Calculated results with some random noise added

approximate HSE06 run on HfZrO4 (space group Pc), Al_Hf-La_Zr complex, an ordered alloy (remark: the host may rearrange around Al_Hf–La_Zr(+1); a lower state of Al_Hf–La_Zr(+1) may be missing; Al_Hf–La_Zr(0) can rearrange into a lower defect; the host may rearrange around Al_Hf–La_Zr(0); Al_Hf–La_Zr can rearrange into a lower defect) finished: +1/0 ionization level above the VBM = 0.24 eV
approximate HSE06 run on polar orthorhombic HfO2, nearest-neighbour configuration of a single H interstitial and the Ti_Hf substitutional defect (remark: some electrons of Ti_Hf–H_i(-6) may be the host's own; Ti_Hf–H_i(-6) may not be converged) finished: ε(-3/-6) − E_V = 5.78 eV
approximate HSE06 run on wurtzite GaN, Al at a site normally held by Ga as a nearest neighbour of the C_Ga substitutional defect (remark: at or just beyond a band edge in HSE06) finished: transition level above valence band (+1/0) = 2.73 eV
approximate HSE06 run on wurtzite AlN, Y replacing an Al atom beside Sc on the Al site finished: transition level for 0/-1 relative to the VBM = 5.4 eV